compound; symmetry; system; method; result
tetragonal Ga4GeSb2Te; I-4; temperature: 300; ML-r2SCAN+rVV10; average LTC at 300 K excluding isotope scattering, from r2SCAN Boltzmann transport calculations 13.5 W/m-K
monoclinic Cs6Rb2CSnO8; P21; temperature: 300; ML-DFT-r2SCAN; average LTC at 300 K excluding isotope scattering, from r2SCAN Boltzmann transport calculations 0.40 W/m-K
tetragonal WMoFeInO8; P4mm; for T = 300 K; ML-r2SCAN+U; lattice thermal conductivity κ_pure of isotopically pure material 6.6 W/m-K
K8Ag4GaAl3As8; P222; temperature: 300; ML-r2SCAN+rVV10; average LTC at 300 K excluding isotope scattering, from r2SCAN Boltzmann transport calculations 0.75 W/m-K
TeO3; P21/c; -; ML-r2SCAN+rVV10; average LTC at 300 K excluding isotope scattering, from r2SCAN Boltzmann transport calculations 34 W/m-K
orthorhombic ZnCaGeO4; Cmcm; for T = 300 K; ML-DFT-r2SCAN; lattice thermal conductivity κ_pure of isotopically pure material 10.4 W/m-K
cubic Na6OSI2; Fm-3m; temperature: 300; ML-DFT-r2SCAN; average LTC at 300 K excluding isotope scattering, from r2SCAN Boltzmann transport calculations 1.24 W/m-K
orthorhombic Ca2OSe; Pmmn; -; ML-DFT-r2SCAN; average LTC at 300 K excluding isotope scattering, from r2SCAN Boltzmann transport calculations 5.9 W/m-K